Estimates from a network trained on simulations for possibly hypothetical materials:

We ran ML-r2SCAN with HSE06 band edges on the Ga₂AsP(001)–MgCu₂ interface (remark: this method failed a lab check) and found that its n-type Schottky barrier height is 0.9 eV.
When P on N's site in Si3N4 (Fd-3m) is calculated with ML-r2SCAN with HSE06 band edges (remark: further charges may be stable), the E(0/−1) - E_VBM is 4.5 eV.